## Na₃Mg₂NpS₆ (C2/m)
ML-DFT (r2SCAN) results
remark: without LO-TO splitting
highest Γ-point phonon frequency: 337 cm^-1